1. cubic CaLaNi4 (F-43m, No. 216): ML-r²SCAN magnetisation μ0M 0.058 T